{"compound": "SnSb2Te", "space_group": "P4/mmm", "method": "ML-r2SCAN+rVV10", "heat of formation [eV per atom]": -0.03}